# Approximate values from a learned model for materials that may not exist (not first-principles results)

- Sr₉Zn₂Cu₉Pt intermetallic (R3m): ML-DFT-r2SCAN G-modulus 15.0 GPa
- Mg₅Ge₁₆H₅N₅ (P3̄m1): ML-DFT-r2SCAN G-modulus 41.2 GPa
- Ba₄MgGaSi₄Ag₃ (Pmmn): ML-DFT-r2SCAN G-modulus 25.0 GPa
- antimony trisulfide (P2₁/m): ML-r2SCAN+D4 G-modulus 14.1 GPa
- CuAu₆Al₂ intermetallic (P6̄2m): ML-DFT-r2SCAN G-modulus 27.6 GPa
- C5H8O7P2S2 (C2/c): ML-r2SCAN+rVV10 G-modulus 8.5 GPa
- Ni₉ZnInSnC₃ (Amm2): ML-DFT-r2SCAN G-modulus 68 GPa
- MoCoAl (Pnma): ML-DFT-r2SCAN G-modulus 102 GPa
- Th₂SiC (P2₁/m): ML-DFT-r2SCAN G-modulus 46.9 GPa
- bismuth uranate (P3̄m1): ML-r2SCAN+U G-modulus 54 GPa
- magnesium beryllium mercury oxide (Mg₂Be₃Hg₅O₁₀) (P4̄): ML-r2SCAN+rVV10 G-modulus 29.7 GPa
- TaRhIr₂ intermetallic (Ama2): ML-DFT-r2SCAN G-modulus 182 GPa